Estimated by a model fitted to DFT

Task: estimate the ML-predicted hybrid DFT (HSE06) result for Agᵢ migration in zincblende ZnTe (2+ charge state).
Answer: migration barrier 0.41 eV

Q: What does ML-estimated DFT (r2SCAN) give for Va_Cd-mediated Hf_Cd diffusion in zincblende CdTe (neutral charge state)?
A: The migration barrier is 1.3 eV.

Task: estimate the estimated DFT (r2SCAN) result for Taᵢ migration in zincblende GaP (2+ charge state).
Answer: migration barrier 1.69 eV

Task: estimate the ML-estimated DFT (r2SCAN) result for Geᵢ migration in rutile SnO₂ (4+ charge state).
Answer: migration barrier 0.44 eV

Q: What does ML-estimated hybrid DFT (HSE06) give for Va_O-mediated C_O diffusion in monoclinic ZrO₂ (2- charge state)?
A: The migration barrier is 3.06 eV.

Task: estimate the estimated hybrid DFT (HSE06) result for Zr migration by the interstitial mechanism in SiO2 (space group P3221) (α-quartz, charge 0).
Answer: migration barrier 0.78 eV

Task: estimate the estimated DFT (r2SCAN) result for Va_B-mediated Hf_B diffusion in zincblende BAs (2- charge state).
Answer: migration barrier 3.69 eV

Q: What does ML-predicted DFT (r2SCAN) give for Va_Si-mediated S_Si diffusion in 3C-SiC (2- charge state)?
A: The migration barrier is 4.44 eV.